{"formula": "Sb2AsS2", "sg": "C2/m, no. 12", "case": "P on the S site (P_{S})", "xc": "ML-r2SCAN+rVV10 with HSE06 band edges", "remark": "further charges may be stable", "transition level above valence band (0/-1) [eV]": 0.00}
{"formula": "magnesium sulfide", "sg": "Fm-3m, no. 225", "case": "P on the S site (P_{S})", "xc": "ML-r2SCAN with HSE06 band edges", "remark": "further charges may be stable", "transition level above valence band (0/-1) [eV]": 1.30}
{"formula": "Ba4Nb2TeO12", "sg": "R3m, no. 160", "case": "C on the O site (C_{O})", "xc": "ML-HSE06 hybrid DFT", "remark": "further charges may be stable", "transition level above valence band (0/-1) [eV]": 2.97}
{"formula": "silver aluminum selenide", "sg": "I-42d, no. 122", "case": "missing Ag atom (V_{Ag})", "xc": "ML-HSE06 hybrid DFT", "remark": "further charges may be stable", "transition level above valence band (0/-1) [eV]": 0.10}
{"formula": "SrNb3I9Cl2", "sg": "P-3m1, no. 164", "case": "N on the I site (N_{I})", "xc": "ML-HSE06 hybrid DFT", "remark": "further charges may be stable", "transition level above valence band (0/-1) [eV]": 0.86}
{"formula": "monoclinic double perovskite Sr2InNbO6", "case": "Cl on the O site (Cl_{O})", "xc": "ML-DD-RSH-CAM", "remark": "further charges may be stable", "transition level above valence band (0/-1) [eV]": 5.52}
{"formula": "CaSc2SnO6", "sg": "R3, no. 146", "case": "Sc-on-Sn antisite defect (Sc_{Sn})", "xc": "ML-HSE06 hybrid DFT", "remark": "further charges may be stable", "transition level above valence band (0/-1) [eV]": 0.83}
{"formula": "aktashite (Cu6Hg3As4S12)", "case": "Te on the As site (Te_{As})", "xc": "ML-r2SCAN with HSE06 band edges", "remark": "further charges may be stable", "transition level above valence band (0/-1) [eV]": 0.77}